Within ML-r²SCAN + SOC, monoclinic LaGaGeO5 (P2_1) is found to have a valence spin splitting coefficient α of 0.092 eV Å.
YCu3O3 (P-31m) was studied in ML-r²SCAN + SOC, where its valence spin splitting coefficient α equals 0.000 eV Å.
Within ML-r²SCAN + SOC, trigonal CsAgTcCl6 (P-31c) is found to have a valence spin splitting coefficient α of 0.000 eV Å.
Within ML-r²SCAN + SOC, monoclinic S9H18ClN (P2_1) is found to have a valence spin splitting coefficient α of 0.087 eV Å.
Within ML-r²SCAN + SOC, monoclinic Fr3AsP2Se3S6 (P2_1) is found to have a valence spin splitting coefficient α of 0.110 eV Å.
Within ML-r²SCAN + SOC, rhombohedral CaHg2SeO6 (R-3) is found to have a valence spin splitting coefficient α of 0.000 eV Å.
Within ML-r²SCAN + SOC, tetragonal Cd3SrBr8 (I4/mmm) is found to have a valence spin splitting coefficient α of 0.000 eV Å.
Within ML-r²SCAN + SOC, ZnHCl (Cmmm) is found to have a valence spin splitting coefficient α of 0.000 eV Å.
Within ML-r²SCAN + SOC, RaTiN2 (P63/mmc) is found to have a valence spin splitting coefficient α of 0.000 eV Å.
Within ML-r²SCAN + SOC, hexagonal Y3AgGeTe7 (P6_3) is found to have a valence spin splitting coefficient α of 0.469 eV Å.
Within ML-r²SCAN + SOC, rhombohedral CsNaGa2Br8 (R-3) is found to have a valence spin splitting coefficient α of 0.000 eV Å.
orthorhombic YAgF4 (Pnma) was studied in ML-r²SCAN + SOC, where its valence spin splitting coefficient α equals 0.000 eV Å.
C20H30Cs2N2O12 (P-1) was studied in ML-r²SCAN + SOC, where its valence spin splitting coefficient α equals 0.000 eV Å.
Within ML-r²SCAN + SOC, triclinic CuH5C6I2N4O2 (P-1) is found to have a valence spin splitting coefficient α of 0.000 eV Å.
Within ML-r²SCAN + SOC, rhombohedral Rb6Sr2PbF14 (R-3) is found to have a valence spin splitting coefficient α of 0.000 eV Å.
monoclinic C4H12Zr4O6 (C2/c) was studied in ML-r²SCAN + SOC, where its valence spin splitting coefficient α equals 0.000 eV Å.
orthorhombic Cs2ReO3Cl3 (Pnma) was studied in ML-r²SCAN + SOC, where its valence spin splitting coefficient α equals 0.000 eV Å.
Within ML-r²SCAN + SOC, tetragonal Mg3MnTe4 (I-42m) is found to have a valence spin splitting coefficient α of 0.084 eV Å.
Within ML-r²SCAN + SOC, orthorhombic Sr2OS (Pnma) is found to have a valence spin splitting coefficient α of 0.000 eV Å.
triclinic RuCd6O8 (P-1) was studied in ML-r²SCAN + SOC, where its valence spin splitting coefficient α equals 0.000 eV Å.
Within ML-r²SCAN + SOC, rhombohedral Rb3Tl3PbS8 (R-3m) is found to have a valence spin splitting coefficient α of 0.000 eV Å.
monoclinic Y4Sn3O8S4 (C2) was studied in ML-r²SCAN + SOC, where its valence spin splitting coefficient α equals 0.082 eV Å.
triclinic B32H16Cl2N8Pb (P-1) was studied in ML-r²SCAN + SOC, where its valence spin splitting coefficient α equals 0.000 eV Å.
triclinic C26H34I2N2 (P-1) was studied in ML-r²SCAN + SOC, where its valence spin splitting coefficient α equals 0.000 eV Å.